Calculated results with some random noise added

{"formula": "Cu2O", "sg": "Pn-3m", "case": "Na migration by the interstitial mechanism, cuprite, charge +1", "xc": "approximate r²SCAN", "3D migration barrier [eV]": 0.08}
{"formula": "HfO2", "sg": "P21/c", "case": "Zr migration by the interstitial mechanism, monoclinic, charge +2", "xc": "approximate r²SCAN", "migration energy barrier along the [1 0 1] direction [eV]": 2.57}
{"formula": "YOF", "sg": "R-3m", "case": "Pd migration by the interstitial mechanism, rhombohedral, charge +2", "xc": "approximate r²SCAN", "remark": "In r2SCAN the search met a form with two or more host atoms on other elements' sites, 2.6 eV under the path's top; The r2SCAN search in 96 sites also met a path whose top is at only about 2.2 eV", "energy barrier for migration within the (0 0 1) plane [eV]": 2.91}
{"formula": "zincblende boron arsenide", "case": "migration of the Sn interstitial, neutral", "xc": "approximate HSE", "3D migration barrier [eV]": 3.01}
{"formula": "ordered zincblende In0.5Ga0.5As", "case": "migration of the Mg interstitial, +2 charge state", "xc": "approximate r²SCAN", "energy barrier for migration within the (0 0 1) plane [eV]": 0.71}
{"formula": "LaAlO3", "sg": "R-3c", "case": "Sb migration by the interstitial mechanism, rhombohedral, charge +3", "xc": "approximate r²SCAN", "3D migration barrier [eV]": 1.42}
{"formula": "ZnTe", "sg": "F-43m", "case": "W migration by the interstitial mechanism, zinc-blende, charge 0, unpaired electrons: 4", "xc": "approximate r²SCAN", "remark": "The search reached its limit of time before it had tried every likely hop, so a lower path is likelier than usual", "3D migration barrier [eV]": 0.62}
{"formula": "zircon-type ZrSiO4", "case": "migration of the F interstitial, -1 charge state", "xc": "approximate r²SCAN", "migration energy barrier along the [0 0 1] direction [eV]": 0.1}
{"formula": "Pt (platinum)", "case": "Vac_Pt-mediated Au_Pt diffusion", "xc": "approximate r²SCAN", "3D migration barrier [eV]": 1.55}
{"formula": "AlAs (aluminum arsenide)", "case": "migration of the P interstitial, -1 charge state", "xc": "approximate r²SCAN", "3D migration barrier [eV]": 1.09}
{"formula": "θ-aluminum oxide", "case": "Vac_Al-mediated Zn_Al diffusion, -4 charge state", "xc": "approximate r²SCAN", "remark": "The guest and the vacancy have formal charges of one sign, so they may repel, and be kept together only by the definition", "migration energy barrier along the [0 1 0] direction [eV]": 2.23}
{"formula": "SiC", "sg": "F-43m", "case": "Ta migration by the interstitial mechanism, 3C, charge +1", "xc": "approximate r²SCAN", "remark": "r2SCAN's barrier changed by -0.30 eV from the smaller supercell to the larger, so it may not be converged in the cell's size; In r2SCAN, at the lowest form, the triplet lies only +0.33 eV from the closed shell before it relaxes, and it has a path only in the smaller cell", "3D migration barrier [eV]": 1.43}
{"formula": "GeO2", "sg": "P42/mnm", "case": "Cl migration by the interstitial mechanism, rutile, charge +1", "xc": "approximate HSE", "migration energy barrier along the [0 0 1] direction [eV]": 1.15}
{"formula": "GaAs", "sg": "F-43m", "case": "Mo migration by the interstitial mechanism, zinc-blende, charge +2, unpaired electrons: 2", "xc": "approximate r²SCAN", "remark": "If the spin changes on the way, to 4 unpaired electrons, the barrier in r2SCAN could be as low as 1.17 eV; If the spin changes on the way, to 4 unpaired electrons, the barrier in HSE06 could be as low as 1.20 eV", "3D migration barrier [eV]": 1.05}
{"formula": "Cu", "sg": "Fm-3m", "case": "O migration by the interstitial mechanism, fcc", "xc": "approximate r²SCAN", "3D migration barrier [eV]": 0.73}
{"formula": "bulk 2H-molybdenum disulphide", "case": "migration of the He interstitial, neutral", "xc": "approximate HSE", "energy barrier for migration within the (0 0 1) plane [eV]": 1.24}
{"formula": "orthorhombic yttrium fluoride", "case": "migration of the Au interstitial, -1 charge state", "xc": "approximate r²SCAN", "3D migration barrier [eV]": 1.05}
{"formula": "rhombohedral lithium tantalate", "case": "migration of the Pt interstitial, +2 charge state", "xc": "approximate r²SCAN", "3D migration barrier [eV]": 1.4}
{"formula": "TiO2", "sg": "P42/mnm", "case": "Ni migration by the interstitial mechanism, rutile, charge +2, unpaired electrons: 2", "xc": "approximate r²SCAN", "remark": "By the program's test, r2SCAN's top is a crossing of two electronic states, and not a smooth saddle", "migration energy barrier along the [0 0 1] direction [eV]": 0.28}
{"formula": "GaN (gallium nitride)", "case": "migration of the Zr interstitial, +2 charge state", "xc": "approximate r²SCAN", "energy barrier for migration within the (0 0 1) plane [eV]": 1.73}
{"formula": "GaP", "sg": "F-43m", "case": "Zn migration by the interstitial mechanism, zinc-blende, charge +2", "xc": "approximate r²SCAN", "3D migration barrier [eV]": 0.8}
{"formula": "Si (silicon)", "case": "migration of the Cl interstitial, +1 charge state", "xc": "approximate r²SCAN", "remark": "The program warned of excitonic_instability at the lowest form or on the highest hop, so an electronic state may not be the lowest; At the highest saddle the closed shell isn't the lowest electronic state", "3D migration barrier [eV]": 1.84}
{"formula": "ZnO (zinc oxide)", "case": "migration of the Be interstitial, +2 charge state", "xc": "approximate r²SCAN", "energy barrier for migration within the (0 0 1) plane [eV]": 0.55}
{"formula": "monoclinic zirconium dioxide", "case": "migration of the W interstitial, +2 charge state", "xc": "approximate HSE", "migration energy barrier along the [1 0 1] direction [eV]": 2.86}